Estimated by a model fitted to DFT

1. zinc-blende GaSb in F-43m, La on Ga's site next to a vacancy of Ga: surrogate HSE06 binding energy (positive if they attract) (La_Ga(0) + v_Ga(-1) + h⁺ → La_Ga–v_Ga(0)) 0.58 eV
2. cassiterite (stannic oxide), H(i)–P(Sn): surrogate HSE06 binding energy (positive if they attract) (between neutral defects) 0.13 eV
3. β-gallium(III) oxide, N(i)–Si(O): ML-HSE06 binding energy (positive if they attract) (Si_O(+4) + N_i(+1) → Si_O–N_i(+5)) 0.37 eV
4. 3C-silicon carbide, Co(i)–C(Si): estimated HSE06 binding energy (positive if they attract) (C_Si(0) + Co_i(+2) → C_Si–Co_i(+2)) 1.24 eV
5. silicon (Si), Si(i)–Cu(i): surrogate HSE06 binding energy (positive if they attract) (Cu_i(0) + Si_i(0) → Cu_i–Si_i(0)) 1.43 eV
6. gallium(III) nitride (GaN), P(N)–Hf(Ga): ML-estimated HSE06 binding energy (positive if they attract) (between neutral defects) -0.22 eV
7. zinc-blende InP in F-43m, Mo on In's site next to interstitial Li: surrogate HSE06 binding energy (positive if they attract) (Fermi level at mid-gap) -0.16 eV
8. α-aluminum oxide, Li(Al)–Ga(Al): ML-estimated HSE06 binding energy (positive if they attract) (Ga_Al(0) + Li_Al(+2) → Ga_Al–Li_Al(+2)) -0.04 eV
9. monoclinic hafnia, Cd(Hf)–C(O): ML-predicted HSE06 binding energy (positive if they attract) (C_O(-1) + Cd_Hf(-2) → C_O–Cd_Hf(-3)) -0.19 eV
10. HZO (HfZrO4) in Pc, No. 7, Y(Hf)–As(Hf), ordered alloy phase: surrogate HSE06 binding energy (positive if they attract) (between neutral defects) 3.47 eV
11. alpha-quartz SiO2 in P3221, Sc on Si's site next to interstitial Be: ML-estimated HSE06 binding energy (positive if they attract) (Sc_Si(-1) + Be_i(+2) → Sc_Si–Be_i(+1)) 3.04 eV
12. hexagonal La2O3 in P-3m1, Cd on La's site next to interstitial H: ML-HSE06 binding energy (positive if they attract) (Cd_La(-3) + H_i(-1) → Cd_La–H_i(-4)) -0.08 eV
13. cubic scandium oxide, complex of arsenic incorporated on the oxygen sublattice and sodium incorporated on the scandium sublattice: ML-predicted HSE06 binding energy (positive if they attract) (As_O(+5) + Na_Sc(-2) → As_O–Na_Sc(+3)) 3.77 eV
14. 2H-molybdenum disulphide, F(S)–Cl(S): surrogate HSE06 binding energy (positive if they attract) (Cl_S(0) + F_S(0) → Cl_S–F_S(0)) 0.49 eV
15. rhombohedral LAO in R-3c, No. 167, Se(O)–Ge(La): ML-estimated HSE06 binding energy (positive if they attract) (Ge_La(+1) + Se_O(0) → Ge_La–Se_O(+1)) 1.1 eV
16. zinc(II) oxide (ZnO), N(O)–Al(Zn): surrogate HSE06 binding energy (positive if they attract) (Fermi level at mid-gap) 0.72 eV
17. gallium(III) arsenide (GaAs), Cr(i)–Re(Ga): ML-predicted HSE06 binding energy (positive if they attract) (between neutral defects) 0.84 eV
18. zinc(II) selenide (ZnSe), Li(i)–Co(i): surrogate HSE06 binding energy (positive if they attract) (between neutral defects) 0.21 eV
19. C in Fd-3m, Sn on C's site next to Te on C's site: ML-estimated HSE06 binding energy (positive if they attract) (between neutral defects) -1.21 eV
20. 2H-tungsten diselenide in P63/mmc, No. 194, H(i)–Ni(W): surrogate HSE06 binding energy (positive if they attract) (Ni_W(0) + H_i(+1) → Ni_W–H_i(+1)) 0.22 eV
21. β-Si3N4 in P63/m, C on N's site next to P on N's site: surrogate HSE06 binding energy (positive if they attract) (C_N(+1) + P_N(+2) → C_N–P_N(+3)) 0.77 eV
22. c-boron nitride, Mn(i)–V(N): ML-estimated HSE06 binding energy (positive if they attract) (between neutral defects) 4.73 eV
23. bixbyite In2O3 in Ia-3, Be on In's site next to interstitial Cr: estimated HSE06 binding energy (positive if they attract) (Be_In(0) + Cr_i(+3) → Be_In–Cr_i(+3)) 1.72 eV
24. tungstenite (tungsten disulphide) in P63/mmc, No. 194, K(i)–B(W): ML-predicted HSE06 binding energy (positive if they attract) (B_W(-2) + K_i(+1) → B_W–K_i(-1)) 1.29 eV
25. germanium (Ge), Zn(Ge)–B(Ge): ML-predicted HSE06 binding energy (positive if they attract) (B_Ge(-1) + Zn_Ge(-2) → B_Ge–Zn_Ge(-3)) -0.6 eV
26. wurtzite AlN in P63mc, Ta on Al's site next to interstitial Co: ML-estimated HSE06 binding energy (positive if they attract) (Ta_Al(0) + Co_i(-1) → Ta_Al–Co_i(-1)) 1.56 eV
27. monoclinic zirconium dioxide, Zr(i)–Ga(Zr): ML-estimated HSE06 binding energy (positive if they attract) (Ga_Zr(-1) + Zr_i(+4) → Ga_Zr–Zr_i(+3)) 1.93 eV
28. tetragonal stannous oxide, Li(i)–W(Sn): ML-predicted HSE06 binding energy (positive if they attract) (W_Sn(0) + Li_i(+1) → W_Sn–Li_i(+1)) 0.16 eV
29. CuAu-I ordered InGaAs2 in P-4m2, Cu on Ga's site next to Zn on Ga's site, an ordered alloy: ML-HSE06 binding energy (positive if they attract) (Cu_Ga(0) + Zn_Ga(-1) + h⁺ → Cu_Ga–Zn_Ga(0)) 0.1 eV
30. zinc-blende GaP in F-43m, Be on Ga's site next to a vacancy of Ga: ML-HSE06 binding energy (positive if they attract) (Be_Ga(-1) + v_Ga(-1) → Be_Ga–v_Ga(-2)) -0.11 eV
31. aluminum arsenide (AlAs), Ca(Al)–Be(Al): ML-predicted HSE06 binding energy (positive if they attract) (Be_Al(-1) + Ca_Al(-1) → Be_Al–Ca_Al(-2)) -0.23 eV
32. Si2N2O in Cmc21, C on N's site next to interstitial Co: ML-HSE06 binding energy (positive if they attract) (C_N(0) + Co_i(+1) → C_N–Co_i(+1)) 1.22 eV